ML-r2SCAN meta-GGA predicts that Sr₇Hf₆Ir₂OsO₂₄ in P1 has a magnetisation of 0.01 T.